{"compound": "Sr2AcCu2PO8", "space_group": "P4/mmm", "method": "ML-r2SCAN meta-GGA", "mean electron mass [electron masses]": 0.93}
{"compound": "Zn(10-10)/Sb2Te3 monolayer junction", "method": "ML-r2SCAN+rVV10", "unrelaxed work of separation [J/m²]": 0.45}
{"compound": "amorphous As73Al20Ge7 oxide", "method": "ML-r2SCAN meta-GGA", "remark": "a learned potential made the glass", "static dielectric constant": 7.32}
{"compound": "non-crystalline Sn0.4Ba0.3Mg0.3Ox", "method": "ML-r2SCAN meta-GGA", "remark": "a learned potential made the glass", "static dielectric constant": 13.2}
{"compound": "Y-V-Pd compound Y2VPd9", "space_group": "P4/mmm", "system": "(112) slab", "method": "ML-r2SCAN meta-GGA", "surface energy [J/m²]": 1.62}
{"compound": "hexagonal Tm(10-10)/tetragonal BaCu2O2(001)", "method": "ML-r2SCAN+rVV10 with HSE06 band edges", "remark": "this method failed a lab check; 4f levels left out", "electron barrier [eV]": 0.27}
{"compound": "barium bismuth oxide (Ba6Bi3O)", "space_group": "Cmc21", "system": "(001) slab", "method": "ML-r2SCAN+rVV10", "work function [eV]": 2.24}
{"compound": "Y-Mg-Cu compound Y3Mg2Cu3", "space_group": "P63/mcm", "method": "ML-r2SCAN meta-GGA", "bulk modulus [GPa]": 62}
{"compound": "magnesium niobate", "space_group": "P-3", "system": "(0001) slab, from the bulk band edges", "method": "ML-r2SCAN meta-GGA", "ionization potential [eV]": 8.01}
{"compound": "RhSb/Ge(111) interface", "method": "ML-r2SCAN with HSE06 band edges", "remark": "this method failed a lab check", "electron barrier [eV]": 0.66}
{"compound": "actinium zirconium oxide (Ac6Zr3O2)", "space_group": "C2/m", "method": "ML-r2SCAN meta-GGA", "plasma frequency [eV]": 2.21}
{"compound": "hexagonal YSi2(11-20) deposited on monoclinic ZnSiO3(100), coincidence cell 3", "method": "ML-r2SCAN+rVV10", "remark": "this method failed a lab check", "work of separation [J/m²]": 1.50}
{"compound": "W4InBi12", "space_group": "Im-3", "method": "ML-r2SCAN+rVV10", "estimated band gap [eV]": 0.00}
{"compound": "Rh2P/Cd2SeTe(001) interface", "method": "ML-r2SCAN with HSE06 band edges", "remark": "this method failed a lab check", "electron barrier [eV]": 0.18}
{"compound": "Na6Th5In3IrPb4", "space_group": "C2/m", "method": "ML-r2SCAN meta-GGA", "estimated band gap [eV]": 0.00}
{"compound": "Pnma CaMnO3(010) on F-43m BeSe(110)", "method": "ML-r2SCAN+rVV10 with HSE06 band edges", "valence offset (film less substrate) [eV]": -1.58}
{"compound": "radium strontium sulfide (Ra3SrS4)", "space_group": "P4/mmm", "system": "(110) slab, from the bulk band edges", "method": "ML-HSE06 hybrid DFT", "ionization potential [eV]": 4.85}
{"compound": "non-crystalline Mg0.77Al0.19Si0.04Ox", "method": "ML-r2SCAN meta-GGA", "remark": "a learned potential made the glass", "formation energy [eV/atom]": -2.85}
{"compound": "non-crystalline aluminum lanthanum oxynitride (Al0.9La0.1O0.644N0.571)", "method": "ML-r2SCAN+rVV10", "remark": "a learned potential made the glass", "Young's modulus [GPa]": 172}
{"compound": "BaSi7N10", "space_group": "Pc", "method": "ML-HSE06 hybrid DFT", "energy of formation [eV per atom]": -1.24}
{"compound": "Nb3Ir/ZnTe(110) interface", "method": "ML-r2SCAN with HSE06 band edges", "remark": "this method failed a lab check", "electron barrier [eV]": 1.01}
{"compound": "yttrium pyrosilicate", "space_group": "C2/m", "system": "Br substitutional on O", "method": "ML-r2SCAN with HSE06 band edges", "remark": "further charges may be stable", "transition level above valence band (+1/0) [eV]": 5.32}
{"compound": "Li-Pd-In compound Li2Pd2In", "space_group": "R-3m", "method": "ML-r2SCAN+rVV10", "energy of formation [eV per atom]": -0.50}
{"compound": "Zn2GeF6", "space_group": "P-31m", "method": "ML-r2SCAN and HSE06", "static permittivity": 22.0}
{"compound": "zinc gallium telluride", "space_group": "I-4", "method": "ML-r2SCAN meta-GGA", "mean lattice thermal conductivity with one isotope of each element at 300 K by the Boltzmann equation in r2SCAN [W/(m K)]": 5.7}
{"compound": "magnesium boron nitride", "space_group": "P4/mmm", "system": "Mn substitutional on Mg", "method": "an ML model of the study of a defect (r2SCAN, against HSE06's band edges, with one trapped carrier's self-interaction removed)", "remark": "further charges may be stable", "defect's formation energy in mid-gap, under the growth that favours it [eV]": -0.09}
{"compound": "lanthanum aluminum sulfide (La9Al5S21)", "space_group": "R3", "method": "ML-r2SCAN+rVV10", "mean lattice thermal conductivity with one isotope of each element at 300 K by the Boltzmann equation in r2SCAN [W/(m K)]": 0.94}
{"compound": "hafnium oxide phosphate", "space_group": "C2/m", "method": "ML-r2SCAN meta-GGA", "mean lattice thermal conductivity with one isotope of each element at 300 K by the Boltzmann equation in r2SCAN [W/(m K)]": 5.6}
{"compound": "bilayer SnSb2O3Cl2", "method": "ML-r2SCAN+rVV10", "remark": "this method failed a lab check", "work of separation [J/m²]": 0.349}
{"compound": "amorphous As17S54Te29", "method": "ML-r2SCAN+rVV10", "remark": "a learned potential made the glass", "Young's modulus [GPa]": 15.6}
{"compound": "Ba4AsPO8F2", "space_group": "P-1", "method": "ML-r2SCAN0", "energy of formation [eV per atom]": -3.12}
{"compound": "C2H5NaN3O4PSe", "space_group": "P-1", "system": "neutral Se vacancy, Se-rich", "method": "ML-r2SCAN+rVV10", "defect formation energy [eV]": 1.17}